Properties predicted by machine learning for real and hypothetical materials.

Crystal & Space group & Case & Method & Total energy change on exchanging the positions of two nearby atoms [eV] \\
\hline
Zr$_{3}$Ga$_{2}$O (zirconium gallium oxide) & P4$_{1}$32 & Ga/Zr site exchange, charge: 0 & ML-r2SCAN meta-GGA & 3.12 \\